To the reader: each result here is what a machine-learned model estimates the named functional would give, not a calculation or measurement. Some random noise has been added.

[ML-HSE06] The pair dissociation energy (energy needed to split the neutral pair into isolated neutral defects) for the 1NN complex of Mg at a site normally held by Ge with substitutional Ta on the Ge site in SiGe, ordered as zinc blende (the real alloy is random) is 1.2 eV.
The table lists the ML-HSE06 neutral-pair binding energy (positive when the pair is more stable than its separate neutral parts) for interstitial Ti in the first coordination shell of W at an interstitial site in germanium as about 1.55 eV.
The ML-r2SCAN prediction for the interfacial dopant segregation energy of one Li atom in an interstitial position at the V3Si/Ge(001) interface (remark: an idealized interface) is -1.0 eV.
The ML-r2SCAN prediction for the relaxed work of separation (impurity left on the energetically preferred surface) of the interface between Cr(110) and baddeleyite-type ZrO2(111) containing Zr at 4.0 atoms per nm² (remark: not checked against measurements) is 1.03 J/m².
We report the ML-HSE06 binding energy for a pair of adjacent defects in bixbyite Sc2O3 comprising Re on the Sc sublattice and interstitial O (remark: all defects neutral) as about 2.3 eV.
Here the defect-defect binding energy for one W atom in place of a host Ge atom immediately neighbouring the Pt-on-Si substitution in SiGe (remark: all defects neutral) is given by ML-HSE06 as 0.68 eV.
Applied to one Si atom in place of a host Sn atom and an interstitial O atom on neighbouring sites in rutile SnO2, ML-HSE06 gives the neutral binding energy (referenced to the two isolated neutral defects, positive if pairing is favoured) as about 0.26 eV.
For the relaxed separation work for Au(111) on Ti-ended Ti2SC(0001) (211 MAX structure) with 9.7 atoms/nm² of O trapped beneath the film (remark: this method has passed no lab check, and failed one on pairs that react), the ML-r2SCAN+rVV10 value is 0.37 J/m².
For the La(001)/β-YF3-type YF3(010) interface after the addition of N at a coverage of 1.83 ML (remark: not checked against measurements), ML-r2SCAN gives the film-substrate work of separation (including relaxation, with the impurity remaining on the surface where it is more stable) as 1.5 J/m².
Evaluating the interstitial trapping energy (energy before capture minus energy after, neutral charge states throughout) for an extra C atom between lattice sites added to a vacancy whose nearest neighbours include two Ge in Si with ML-HSE06 gives 5.9 eV.
Result for Li(110) on wurtzite-type AlN(11-20) with 7.5e14 F atoms per square centimetre trapped beneath the film (remark: not checked against measurements), ML-r2SCAN level, interfacial work of separation: about 1.83 J/m².
What does ML-HSE06 give for the pair binding energy (energy of the isolated neutral defects minus that of the neutral pair) of a pair of adjacent defects in Ge comprising Te on a host lattice site and a single Ta atom replacing Ge? about 0.95 eV.
ML-HSE06 neutral-state binding energy for an extra Sc atom between lattice sites as a nearest neighbour of substitutional La on the Si site in Si3N4: about 5.4 eV.
The short answer is that the ML-HSE06 defect-pair binding energy for a single Ag atom replacing Mo in the first coordination shell of the Cr_Mo substitutional defect in monolayer MoS2 (remark: all defects neutral) is 0.75 eV.
For the sequential binding energy (energy with which the preformed neutral cluster holds one further neutral interstitial) for the Al interstitial added to a cluster of one C substituted next to a vacancy in Ge (Fd-3m), the ML-HSE06 value is 5.9 eV.
